Approximate values: calculated results with some random noise added.

Approximate r2SCAN+rVV10 with HSE06 band edges predicts the hole barrier from the lower sheet into the upper for the 2D heterostructure lanthanum oxychloride/MoSi2N4 (remark: this method failed a lab check: barrier for holes) to be 1.89 eV.
Evaluating the migration barrier (in all three dimensions) for diffusion of the Si_{Al}-V_{Al} complex in fcc Al with approximate r²SCAN gives about 0.1 eV.
This section concerns Tl in place of Ge or Si at the interface of Ge on Si(110) (1.59×10¹⁴ per cm²), whose segregation energy (from the interior of Si) in approximate r²SCAN is about -0.3 eV.
What does approximate r²SCAN give for the transition level above valence band (+1/0) of the tungsten–lanthanum complex (W_{Hf}–La_{Zr}) in monoclinic ordered Hf0.5Zr0.5O2 (Pc, #7, alloy with ordered site occupancy)? about 2.5 eV.
Evaluating the migration barrier (within the (0 0 1) plane) for zirconium diffusing interstitially in wurtzite ZnO (charge state +4) (remark: In r2SCAN another form that isn't compact lies up to 0.4 eV below the one that the barrier counts from) with approximate HSE gives about 1.28 eV.
The approximate r2SCAN (VASP, relaxed, force limit: 0.01, spin orbit: False) result for the segregation energy from the bulk of Sn for Si in plane 2 (site 4, with 1 Ti and 4 Si as neighbours) at a contact of amorphous Ti0.50Si0.50 on Si, sample 15 is about 0.0 eV.
The entry for the boron–aluminum complex (B_{C}–Al_{Si}) in 3C-SiC (F-43m, #216) records the approximate HSE binding energy (positive if they attract) (Fermi level at mid-gap) as -0.2 eV.
Q: What is the approximate r2SCAN+rVV10 with HSE06 band edges hole barrier for niobium gallium carbide (0001) (P63/mmc) on a 6H silicon carbide (0001)B substrate (remark: this method failed a lab check: a barrier's change between two metals on one substrate)? A: about 1.8 eV.
Entry for gallium in cobalt at 750 K: approximate r²SCAN segregation energy at the deepest site = -0.3 eV.
For the hafnium–fluorine complex (Hf_{Al}–F_{O}) in θ-Al2O3, the approximate PBE0 transition level above valence band (-1/-2) is 6.19 eV.
Next is the bismuth metasilicate (110) (Cmc21)/platinum dioxide (010) (Pnnm) interface, where approximate r2SCAN+rVV10 with HSE06 band edges puts the conduction offset (film less substrate) at about 1.33 eV.
This section concerns a-Ti0.50Si0.50/Si (contact sample 23, dopant: B_Si, plane 4, site 1, NN: 4 Si), whose segregation energy from the bulk in approximate HSE06 + spin-orbit coupling is about -0.68 eV.
For the Cd0.4375Mg0.5625Se0.25Te0.75/Hg0.25Cd0.75Se0.25Te0.75 heterojunction grown on MgTe(001), the hole barrier from the first layer into the second at the approximate HSE06 + spin-orbit coupling level of theory is about -0.5 eV.
